| compound | functional | n-type Schottky barrier [eV] |
|---|---|---|
| Cu(001) on CaF2(110) (fluorite structure) | ML-r2SCAN+rVV10 with HSE06 band edges | 4.2 |